Predictions of a model fitted to DFT for real and hypothetical materials (not simulated directly).

Within ML-r2SCAN meta-GGA, CaScCF (Pmmn) (remark: without LO-TO splitting) is found to have a top optical phonon of 576 cm⁻¹.
Within ML-r²SCAN+rVV10, CsSrLiPb3S5 (C2/m) (absolute temperature 300 K) is found to have an isotopically pure lattice thermal conductivity of 1.00 W/(m K).
Within ML-r2SCAN meta-GGA, Sn and Zr on each other's sites in ZrSnO4 (Cmmm) (charge: 0) is found to have an energy to exchange two nearby atoms of -0.09 eV.
Within ML-DFT (PBEsol), Ta2Sn8Ge15Rh12W3 (P42/mmc) is found to have a predicted band gap of 0.00 eV.
Within ML-r2SCAN meta-GGA, Ba2Ni2CuN2 (I212121) is found to have an energy of formation of -0.42 eV per atom.
B2 PrMg(111) grown on cubic Ba3SnO(110) was studied in ML-r²SCAN+rVV10 (remark: this method failed a lab check), where its work of separation equals 1.08 J/m².
Within ML-r²SCAN+U and HSE06, Sn4Mn3O10 (Cmce) is found to have a static permittivity of 14.3.
Co74W14B12 metallic glass (at.%) was studied in ML-r2SCAN meta-GGA (remark: a learned potential made the glass; the modulus is about 15% above a fully relaxed glass's), where its Young's modulus equals 183 GPa.
Within ML-r2SCAN meta-GGA, Mg2Cu5Ge3Au10 (Pm) is found to have an energy of formation of -0.10 eV per atom.
Within ML-r2SCAN meta-GGA, Ca4Zn3SnSbAu10 (P-3m1) is found to have a shear modulus of 16.4 GPa.
a crystalline W3MoN4 gate electrode on amorphous HfO2 was studied in ML-r2SCAN meta-GGA (remark: a learned potential made the glass; this method failed a lab check), where its effective work function equals 4.78 eV.
Within ML-r²SCAN+rVV10, Li(110) on TaN(110) (rock salt structure) (remark: this method failed a lab check) is found to have a work of separation of 2.64 J/m².